A fitted model's guesses for materials that may not exist (not calculations)

ML-HSE06 run on Ag4SiTe4 (P42/n), Te vacancy (remark: further charges may be stable) finished: (0/1+) defect level above the top of the valence band = 0.28 eV
ML-r²SCAN with HSE06 band edges run on ordered Hf0.25Zr0.75O2 (P1), N substitutional on Hf (remark: further charges may be stable) finished: (0/1+) defect level above the top of the valence band = 1.69 eV
ML-r²SCAN with HSE06 band edges run on BaGa2As2 (P2/m), Po on As's site (remark: further charges may be stable) finished: (0/1+) defect level above the top of the valence band = 0.72 eV
ML-HSE06 run on Li2PbS2 (P-3m1), Pb self-interstitial (remark: further charges may be stable) finished: (0/1+) defect level above the top of the valence band = 2.02 eV
ML-HSE06 run on Ag2MoS4 (I-42m), Ag self-interstitial (remark: further charges may be stable) finished: (0/1+) defect level above the top of the valence band = 1.23 eV
ML-HSE06 run on AgAlMg2Se4 (I-42m), Sr substitutional on Ag (remark: further charges may be stable) finished: (0/1+) defect level above the top of the valence band = 2.91 eV
ML-r²SCAN+rVV10 with HSE06 band edges run on H6Li2O6Pt (P-3), vacancy on the O sublattice (remark: further charges may be stable) finished: (0/1+) defect level above the top of the valence band = 1.26 eV
ML-HSE06 run on O3SnZn (R3c), Cl substitutional on O (remark: further charges may be stable) finished: (0/1+) defect level above the top of the valence band = 3.16 eV